Learned estimates of DFT results for materials that may not exist

compound, space group, theory, stiffness matrix element C13 [GPa]
MgAu4Cu2, I4/mmm, ML-r2SCAN, 97
SrCaMg2Sn2, P3m1, ML-r2SCAN, 16
Sc3ZnTe, C2/m, ML-r²SCAN+rVV10, 42
La4Ag3In2, C2/m, ML-r2SCAN, 36
Sr3Al4Pt10Rh4W2, P4/nmm, ML-r2SCAN, 116
Nb4VW5, P4/mmm, ML-r2SCAN, 174
Sr2Mg3AlAu4, P-4m2, ML-r2SCAN, 55
CaVBO4, P-1, ML-r²SCAN+U, 93
La2ScAu4Ge3, P-4m2, ML-r2SCAN, 81
Sr2HgS3, Pnma, ML-r²SCAN+rVV10, 32
ZnBeSe2, Pmc21, ML-r²SCAN+rVV10, 41
Sr2SnRu7O15, P21/c, ML-r2SCAN, 125
YPtTl, P63mc, ML-r2SCAN, 68
GaMg15, P-6m2, ML-r2SCAN, 24
La2Mn2Se5, Ima2, ML-r²SCAN+rVV10 and r²SCAN, 44
SrPd4Pt, Cmmm, ML-r2SCAN, 96
AgCoMnSe3, P21/m, ML-r²SCAN+rVV10, 28
C3H8NaO6N, P21/c, ML-r²SCAN+rVV10, 19
CaTm2S4, Pnma, ML-r2SCAN, 44
C6H6Br2N2O, P-1, ML-r²SCAN+rVV10, 11
Li4TaO5, I4/m, ML-r2SCAN, 53
LaZnAs, P-6m2, ML-r²SCAN+rVV10, 44
CH4VBP2O8(OH), P21/c, ML-r²SCAN+U, 22
Zn2CuAg, Amm2, ML-r2SCAN, 86
Sr3Al5Ge2Sb11, P-6, ML-r2SCAN, 25
Nd3MnGaS7, P63, ML-r2SCAN, 47
Cu12As2Ir9Pd3W2, Cmcm, ML-r2SCAN, 182
SrCoCuSi2, I-4m2, ML-r2SCAN, 51
CaRh4Bi3, P4/mmm, ML-r2SCAN, 89
Ba3MnNpS6, R-3c, ML-r²SCAN+rVV10, 33
Ag4Si2CO, P-3m1, ML-r2SCAN, 71
CdGa3O2F7, P21, ML-r2SCAN, 75